Predictions of a model fitted to DFT (not simulated directly).

crystal & space group & functional & maximum plasma energy ħω_p [eV] \\
\hline
La$_4$Mn$_3$Zn$_3$Ag$_2$Ir$_8$ & P-1 & ML-r2SCAN meta-GGA & 2.29 \\
ScNi$_2$SiN & Cmcm & ML-r2SCAN meta-GGA & 3.64 \\
LaInAl & R-3 & ML-r2SCAN meta-GGA & 2.69 \\
LaGd$_2$Al$_2$ & P4/nmm & ML-r2SCAN meta-GGA & 2.49 \\
Ba2YScGaAg5 & R3m & ML-r2SCAN meta-GGA & 3.33 \\
Sc$_{17}$Ga$_{15}$Cu$_3$Pt$_6$ & Cmmm & ML-r2SCAN meta-GGA & 3.92 \\
TiLi$_5$Zn$_4$ & P4/mmm & ML-r2SCAN meta-GGA & 6.10 \\
YNiGa$_4$ & P6/mmm & ML-r2SCAN meta-GGA & 5.45 \\
Sc2Co2Ge2C & C2/m & ML-r2SCAN meta-GGA & 3.55 \\
ZnGa3In4 & Pmna & ML-r2SCAN meta-GGA & 8.99 \\
AcRh$_3$Sn$_2$ & P-3m1 & ML-r2SCAN meta-GGA & 4.47 \\
La$_2$Pr & Fmmm & ML-r2SCAN meta-GGA & 3.86 \\
Ba3Ag3In8 & Immm & ML-r2SCAN meta-GGA & 3.51 \\
FeTeIr4Ga2 & P4/mmm & ML-r2SCAN meta-GGA & 3.95 \\
ZnNi$_2$Cu$_{10}$ & Fmmm & ML-r2SCAN meta-GGA & 6.71 \\
Pd2RhSb & P4/mmm & ML-r2SCAN meta-GGA & 2.80 \\
Mg$_2$Fe$_2$Sn & P4/mbm & ML-r2SCAN meta-GGA & 3.39 \\
BaCaPtSb$_3$ & I4/mmm & ML-r2SCAN meta-GGA & 4.94 \\
Cu$_4$Sb$_4$PtAu & Cmmm & ML-r2SCAN meta-GGA & 6.07 \\
Ca$_8$Rh$_2$Ag & Imm2 & ML-r2SCAN meta-GGA & 2.78 \\
YPdAu$_4$ & Cmcm & ML-r2SCAN meta-GGA & 4.94 \\
Y$_2$FeIr$_2$AgAl$_2$ & P-4m2 & ML-r2SCAN meta-GGA & 3.59 \\
Ac$_6$Zr$_3$VAsPt$_2$Se$_{11}$ & C2 & ML-r2SCAN+rVV10 & 1.12 \\
Ta$_{14}$IrCu & P4bm & ML-r2SCAN meta-GGA & 5.55 \\
YNiGe$_2$ & Cmcm & ML-r2SCAN meta-GGA & 5.23 \\
Hf$_2$MnAg & P4/mmm & ML-r2SCAN meta-GGA & 4.67 \\
Zr$_4$Sc$_2$TiIn$_2$Cu$_3$ & P2/m & ML-r2SCAN meta-GGA & 2.03 \\
VTiPd & P4/nmm & ML-r2SCAN meta-GGA & 3.52 \\
Y$_4$Rh & Pm & ML-r2SCAN meta-GGA & 1.65 \\
YMgTaV$_3$ & P2$_1$/c & ML-r2SCAN meta-GGA & 2.02 \\
HfNi$_3$Si$_2$ & P-3m1 & ML-r2SCAN meta-GGA & 4.09 \\
Co$_{15}$Al$_{13}$ & R-3 & ML-r2SCAN meta-GGA & 3.19 \\